| crystal | symmetry | case | method | remark | result |
|---|---|---|---|---|---|
| KBrF4 | Immm, #71 | - | ML-DFT (r2SCAN) | - | hole effective mass 6.5 mₑ |
| CsRu(SO4)2 | C2/m | - | ML-DFT (r2SCAN) | - | ΔHf -1.49 eV/atom |
| CrZr6Sb3P2 | P-3m1, #164 | - | ML-DFT (r2SCAN) | - | ΔHf -0.99 eV/atom |
| Tb3ScS6 (terbium scandium sulfide) | Ia-3, #206 | point defect Tb(i), defect formation energy minimized over growth conditions | ML-r2SCAN with HSE06 band edges | further charges may be stable | ΔHf (EF = E_VBM + Eg/2) -0.86 eV |